Machine-learning estimates, not calculations

According to estimated hybrid DFT (HSE06), the Mg_B-Sb_B complex in BN (space group F4̄3m) has a complex binding energy for E_F at midgap (isolated defects minus complex) of 1.47 eV.
At the estimated hybrid DFT (HSE06) level, the C_Ga-Te_Sb complex in cubic GaSb shows a complex binding energy for C_Ga′ + Te_Sb• ⇌ (C_Ga–Te_Sb)× (isolated defects minus complex) of 0.77 eV.
According to ML-hybrid DFT (HSE06), the P_Ga-S_N complex in wurtzite GaN (space group P6₃mc) has a complex binding energy for P_Ga× + S_N• ⇌ (P_Ga–S_N)• (isolated defects minus complex) of 0.91 eV.
According to estimated hybrid DFT (HSE06), the P_Hf-Se_O complex in HfZrO₄ (space group Pc) (ordered mixed crystal) has a complex binding energy for P_Hf′′′ + Se_O′′ ⇌ (P_Hf–Se_O)′′′′′ (isolated defects minus complex) of 1.16 eV.